Estimates, from a fitted model

Each compound, then its ML-estimated incompressibility [GPa]
GaPSe4: 25.0
AsCu: 82
AuSi2: 113
Im-3 LiP<sub>12</sub>Pt<sub>4</sub>: 149
P-421m Sr2Zr2CdO7: 135
ordered ScAs<sub>0.4</sub>P<sub>0.6</sub>: 93
Cu<sub>3</sub>Hf<sub>3</sub>O<sub>21</sub>Sr<sub>4</sub>Ti<sub>4</sub>: 146
CsNiO<sub>4</sub>P: 44.7
BBe<sub>22</sub>: 121
AgAl<sub>2</sub>: 100
Nd<sub>2</sub>Ge<sub>2</sub>O<sub>7</sub> (neodymium pyrogermanate): 133
P2<sub>1</sub>/c InS<sub>2</sub>: 48.8
Cs<sub>0.7885</sub>K<sub>0.0415</sub>Fe<sub>1.72</sub>Se<sub>2</sub>: 21.2
Lu<sub>2</sub>O<sub>11</sub>W<sub>4</sub>: 177
Mg<sub>0.48</sub>Fe<sub>0.52</sub>O: 153
LaW6: 212
P4/nmm Fe<sub>0.303</sub>Eu<sub>0.707</sub>Se: 47.0
C<sub>3</sub>Cl<sub>3</sub>Cs<sub>3</sub>O<sub>5</sub>Pd: 14.1
Co<sub>2</sub>O<sub>11</sub>P<sub>2</sub>SiSn<sub>2</sub>: 65
S<sub>3</sub>Sn: 28.4
Na0.96Cs0.04Br: 19.9
BaCuSbF: 54
Zr<sub>1.75</sub>Ni<sub>2</sub>Sn<sub>1.25</sub>: 145
AlCrPd<sub>2</sub>: 145